Rough figures, taken from calculations and perturbed at random

Task: estimate the approximate HSE06 result for a vacancy of W next to interstitial H in 2H-WS2 (space group P63/mmc).
Answer: E_B (neutral) 2.16 eV

Task: estimate the approximate HSE06 result for a complex of fluorine replacing an oxygen atom and a hydrogen interstitial in cubic Y2O3.
Answer: binding energy with the Fermi level at the conduction band's bottom -0.31 eV

Task: estimate the approximate HSE06 result for substitutional C on the O site in the first coordination shell of one H atom in an interstitial position in monoclinic HfO2 (space group P21/c).
Answer: binding energy (positive if they attract) (between neutral defects) 4.25 eV

Task: estimate the approximate HSE06 result for Al substituting for Zn beside an Al atom occupying a Zn site in zinc-blende ZnSe.
Answer: charge-neutral pair binding energy -0.54 eV